# Neural-network predictions for materials that may not exist

[ML-DFT-r2SCAN] La8CuIn2 [C2/m, No. 12]: formation energy = -0.27 eV/atom